Predictions of a model fitted to DFT for materials that may not exist

[ML-r2SCAN] Sr3Zr18Mn3Ag2Sn13 (space group R-3m): optical dielectric constant (imaginary part, 633 nm) = 17
[ML-r2SCAN shifted to the HSE06 gap] Cs3PdF6 (space group P21/m): Δn (long-wavelength limit) = 0.023